Estimates from a network trained on simulations for known or invented materials

With ML-HSE06 + spin-orbit coupling, we obtain for the Ga0.625In0.375As/Al0.75In0.25As heterojunction (substrate: GaAs0.0625Sb0.9375(001)) (remark: this method failed a lab check) a VBO (In0.375Ga0.625As − In0.25Al0.75As) of 0.3 eV.

With ML-r2SCAN with HSE06 band edges, we obtain for the Hf2Ga/AlN(000-1) interface (remark: this method failed a lab check) an n-type Schottky barrier of 1.7 eV.

With ML-r2SCAN meta-GGA, we obtain for Ag8BiRh7S16 (Cm) an effective mass (holes) of 1.7 m₀.

With ML-r2SCAN+rVV10, we obtain for PdHfF8 (C2/c) a bulk modulus B0 of 45 GPa.